# Values estimated by a neural network for real and hypothetical materials

- crystalline Ni3Mo gate on a-HfO2: ML-DFT (r2SCAN) (remark: a learned potential made the glass) unrelaxed work of separation 2.25 J/m²
- amorphous Si22Se7S71: ML-r2SCAN+D3 (remark: a learned potential made the glass) formation energy -0.40 eV/atom
- Al(001) on O-ended PtCoO2(01−11) (delafossite structure): ML-r2SCAN+rVV10 (remark: this method failed a lab check) work of separation 3.30 J/m²
- AuIn2(111)–molybdenum ditelluride monolayer interface: ML-r2SCAN+rVV10 unrelaxed work of separation 0.46 J/m²
- Ba10As2P3F5 (Pnma): ML-hybrid DFT (HSE06) electronic permittivity 5.66
- CrRh2Pt (P4/mmm): ML-DFT (r2SCAN) bulk modulus 236 GPa
- Y3BiO6 (P-1): ML-DFT (r2SCAN) electronic permittivity by r2SCAN 4.22
- amorphous 88Y2O3-12Nb2O5 (mol%): ML-r2SCAN+rVV10 (remark: a learned potential made the glass) Young's modulus 113 GPa
- amorphous Hf65Al20Zn15 oxide: ML-r2SCAN with HSE06's shift (remark: a learned potential made the glass; this method failed a lab check) predicted Tauc gap 5.37 eV
- a-SiO2/(Tl,Mo)O_x/a-HfO2 (Tl:Mo = 75:25 in the interlayer): ML-DFT (r2SCAN) (remark: a learned potential made the glass; this method failed a lab check; the HfO2 is largely crystalline) threshold shift -1.003 V
- LiCuGe4 (I4/mmm), (116) surface: ML-DFT (r2SCAN) surface energy 0.63 J/m2
- Bi3InSe6 (Pm), bromine substituting for selenium: ML-hybrid DFT (HSE06) (remark: further charges may be stable) transition level above valence band (+1/0) 1.20 eV
- BaPtV2O8 (C2/m): ML-hybrid DFT (HSE06) electronic permittivity 4.05
- amorphous Sb21Si8S71: an ML model of a learned potential density 3.04 g/cm³
- amorphous P84N13O3 (ρ = 2.220 g/cm³): ML-r2SCAN+rVV10 (remark: a learned potential made the glass) Young's modulus 67 GPa
- Co2Ni (Pnma): ML-hybrid DFT (HSE06) predicted band gap 0.00 eV